Machine-learning estimates, not calculations

wurtzite AlN, nearest-neighbour configuration of one Mn atom in place of a host Al atom and Sc substituting for Al by ML-predicted HSE06 → binding energy of the complex formed via Mn_Al(0) + Sc_Al(0) → Mn_Al–Sc_Al(0) 0.12 eV
hexagonal GaN, As_Ga substitution next to Mn at a Ga site by ML-estimated HSE06 → pair binding energy at total charge +1 1.14 eV
4H-SiC (P63mc), Mg on the Si sublattice paired with one F atom in an interstitial position at nearest-neighbour distance by estimated HSE06 → defect-pair binding energy for Mg_Si(-2) + F_i(-1) → Mg_Si–F_i(-3) -0.52 eV
monoclinic HfO2, Te substituting for O next to interstitial N by ML-estimated HSE06 → binding energy (positive if they attract) (Fermi level at mid-gap) 0.54 eV
β-Ga2O3, Li at an interstitial site directly beside the Ga vacancy by ML-predicted HSE06 → equilibrium binding energy at mid-gap 2.8 eV